BeMg₂TeSe₂ (Imm2, No. 44), T = 300 K
functional: ML-r2SCAN+rVV10
isotopically pure lattice thermal conductivity: 18 W/(m K)

La₃Si₉RhO₁₈ (P4/mnc, No. 128), T = 300 K
functional: ML-r²SCAN
isotopically pure lattice thermal conductivity: 3.1 W/(m K)

FeN₂H₆PO₄ (P2₁/c, No. 14), T = 300 K
functional: ML-r2SCAN+U
isotopically pure lattice thermal conductivity: 3.0 W/(m K)

Zn₂BaSiP₂Te₂ (P4̄m2, No. 115), temperature: 300
functional: ML-r²SCAN
mean lattice thermal conductivity with one isotope of each element at 300 K by the Boltzmann equation in r2SCAN: 2.4 W/(m K)

GaTe (R3̄m, No. 166)
functional: ML-r2SCAN+rVV10
mean lattice thermal conductivity with one isotope of each element at 300 K by the Boltzmann equation in r2SCAN: 10 W/(m K)

NbLuMg₂O₆ (P2₁/c, No. 14), T = 300 K
functional: ML-r²SCAN
isotopically pure lattice thermal conductivity: 2.9 W/(m K)

HgMgTe₂ (Pmn2₁, No. 31), T = 300 K
functional: ML-r2SCAN+rVV10
isotopically pure lattice thermal conductivity: 0.8 W/(m K)

RaTeO₄ (P4₃32, No. 212), T = 300 K
functional: ML-r²SCAN
isotopically pure lattice thermal conductivity: 1.8 W/(m K)